Estimates from a network trained on simulations for materials that may not exist

Sr23BeHf4O32 in Cmmm was studied in ML-r2SCAN, where its compression modulus equals 94 GPa.
monoclinic C2H6OP in P21/c was studied in ML-r²SCAN+rVV10, where its compression modulus equals 10.7 GPa.